These calculated values have been blurred a little, so none is exact

Crystal & Space group & Case & Functional & Remark & (3−/4−) defect level above the top of the valence band [eV] \\
\hline
monoclinic HfO2 & P21/c & Ta on Hf's site next to interstitial N & approximate HSE06 & Ta_Hf–N_i can rearrange into a lower defect & 5.74 \\